# ML estimates for real and hypothetical materials

With ML-r2SCAN, we obtain for ThB2O5 in No. 14 a highest zone-center longitudinal optical phonon frequency of 1295 cm-1.
With ML-r2SCAN+rVV10, we obtain for Ir2OS2 in No. 12 a highest zone-center longitudinal optical phonon frequency of 605 cm-1.
Calculations on Li2CoSe2 in No. 72 with ML-r2SCAN+rVV10 yield a highest zone-center longitudinal optical phonon frequency of 354 cm-1.
With ML-r2SCAN, we obtain for Li2VO2(PO4) in No. 33 a highest zone-center longitudinal optical phonon frequency of 1200 cm-1.
With ML-r2SCAN, we obtain for PdRuTeO6 in No. 15 a highest zone-center longitudinal optical phonon frequency of 672 cm-1.
Calculations on BaMoO4 in No. 12 with ML-r2SCAN yield a highest zone-center longitudinal optical phonon frequency of 959 cm-1.
With ML-r2SCAN+rVV10, we obtain for BiScSe3 in No. 62 a highest zone-center longitudinal optical phonon frequency of 282 cm-1.
Calculations on MnInScO4 in No. 74 with ML-r2SCAN+U yield a highest zone-center longitudinal optical phonon frequency of 644 cm-1.
With ML-r2SCAN, we obtain for Rb3Pa2PuO9 in No. 164 a highest zone-center longitudinal optical phonon frequency of 725 cm-1.
With ML-r2SCAN, we obtain for SrZnO2 in No. 62 a highest zone-center longitudinal optical phonon frequency of 631 cm-1.
Calculations on weberite Ca2Sb2O7 with ML-r2SCAN yield a highest zone-center longitudinal optical phonon frequency of 831 cm-1.
With ML-r2SCAN+U, we obtain for CoInF5 in No. 15 a highest zone-center longitudinal optical phonon frequency of 635 cm-1.